Cu3Au(111) on Mo2C(101) (ζ-Fe2N structure)
functional: ML-r2SCAN+rVV10
remark: this method failed a lab check
work of separation: 3.12 J/m²

Cu(111) coating on fluorite-structured CeO2(110)
functional: ML-r2SCAN+rVV10
remark: this method failed a lab check
work of separation: 1.22 J/m²

Re(0001) coating on fluorite-structured NiSi2(110)
functional: ML-r2SCAN+rVV10
remark: this method failed a lab check
work of separation: 4.20 J/m²

Bi(0001) coating on O-ended delafossite-structured PdCoO2(0001)
functional: ML-r2SCAN+rVV10
remark: this method failed a lab check
work of separation: 1.49 J/m²

CuZn(110) on Sr2TiO4(001) (K2NiF4 structure)
functional: ML-r2SCAN+rVV10
remark: this method failed a lab check
work of separation: 0.91 J/m²

La(001) coating on W-ended tungsten carbide-structured WC(0001)
functional: ML-r2SCAN+rVV10
remark: this method failed a lab check
work of separation: 2.75 J/m²

Zn(0001) coating on delafossite-structured PtCoO2(01−12)
functional: ML-r2SCAN+rVV10
remark: this method failed a lab check
work of separation: 1.58 J/m²

Ta(110) coating on fluorite-structured BaF2(110)
functional: ML-r2SCAN+rVV10
remark: this method failed a lab check
work of separation: 0.68 J/m²

Pd(001) coating on tugarinovite-structured MoO2(010)
functional: ML-r2SCAN+rVV10
remark: this method failed a lab check
work of separation: 1.40 J/m²

Re(0001) coating on rock salt-structured ZrC(110)
functional: ML-r2SCAN+rVV10
remark: this method failed a lab check
work of separation: 4.88 J/m²

Pt(111) on W2B(101) (CuAl2 structure)
functional: ML-r2SCAN+rVV10
remark: this method failed a lab check
work of separation: 5.24 J/m²

Ag(001) on SrMoO4(112) (scheelite structure)
functional: ML-r2SCAN+rVV10
remark: this method failed a lab check
work of separation: 0.59 J/m²

Pd(111) coating on B-type pentoxide-structured Ta2O5(100)
functional: ML-r2SCAN+rVV10
remark: this method failed a lab check
work of separation: 1.07 J/m²

Sr(111) coating on rock salt-structured NaF(001)
functional: ML-r2SCAN+rVV10
remark: this method failed a lab check
work of separation: 0.27 J/m²

In(101) on O-ended PtCoO2(0001) (delafossite structure)
functional: ML-r2SCAN+rVV10
remark: this method failed a lab check
work of separation: 2.60 J/m²

Os(0001) coating on scheelite-structured LiYF4(101)
functional: ML-r2SCAN+rVV10
remark: this method failed a lab check
work of separation: 0.53 J/m²

Sb(0001) coating on Co-ended FeSi-structured CoSi(111)
functional: ML-r2SCAN+rVV10
remark: this method failed a lab check
work of separation: 1.35 J/m²

Cu(001) on La2O3(0001) (A-type sesquioxide structure)
functional: ML-r2SCAN+rVV10
remark: this method failed a lab check
work of separation: 1.03 J/m²

Nb(110) coating on Ti-ended Mn5Si3-structured Ti5Si3(0001)
functional: ML-r2SCAN+rVV10
remark: this method failed a lab check
work of separation: 3.67 J/m²

Mo(110) coating on Sr-ended orthorhombic perovskite-structured SrSnO3(010)
functional: ML-r2SCAN+rVV10
remark: this method failed a lab check
work of separation: 1.14 J/m²

Pd(001) on Ta2C(01−11) (anti-CdI2 structure)
functional: ML-r2SCAN+rVV10
remark: this method failed a lab check
work of separation: 4.57 J/m²

Au(001) coating on rock salt-structured ZrN(110)
functional: ML-r2SCAN+rVV10
remark: this method failed a lab check
work of separation: 2.75 J/m²

Os(0001) coating on shcherbinaite-structured V2O5(001)
functional: ML-r2SCAN+rVV10
remark: this method failed a lab check
work of separation: 1.14 J/m²

Pt(001) coating on thortveitite-structured Y2Si2O7(111)
functional: ML-r2SCAN+rVV10
remark: this method failed a lab check
work of separation: 1.09 J/m²

Rh(001) coating on rock salt-structured ZrC(001)
functional: ML-r2SCAN+rVV10
remark: this method failed a lab check
work of separation: 3.77 J/m²

TiAl(101) coating on Si-ended 312 MAX-structured Ti3SiC2(0001)
functional: ML-r2SCAN+rVV10
remark: this method failed a lab check
work of separation: 3.71 J/m²

Au(111) coating on B-type pentoxide-structured Nb2O5(111)
functional: ML-r2SCAN+rVV10
remark: this method failed a lab check
work of separation: 0.55 J/m²

Ti(0001) on VN(110) (rock salt structure)
functional: ML-r2SCAN+rVV10
remark: this method failed a lab check
work of separation: 5.15 J/m²

Mo(110) coating on TiAl-ended antiperovskite-structured Ti3AlN(001)
functional: ML-r2SCAN+rVV10
remark: this method failed a lab check
work of separation: 3.97 J/m²

Na(110) coating on CrB-structured VB(111)
functional: ML-r2SCAN+rVV10
remark: this method failed a lab check
work of separation: 1.40 J/m²

Ag(001) coating on Mo-ended A15-structured Mo3Si(110)
functional: ML-r2SCAN+rVV10
remark: this method failed a lab check
work of separation: 2.76 J/m²

Pd(001) coating on monazite-structured LaPO4(001)
functional: ML-r2SCAN+rVV10
remark: this method failed a lab check
work of separation: 0.90 J/m²